Crystal; Space group; Functional; Refractive index in the long-wavelength limit
Ac2La4O6S3; Pm; ML-r2SCAN shifted to the HSE06 gap+SOC; 2.18
Cd3S10Tb2Zn4; Cmc2_1; ML-r2SCAN+rVV10 shifted to the HSE06 gap; 2.37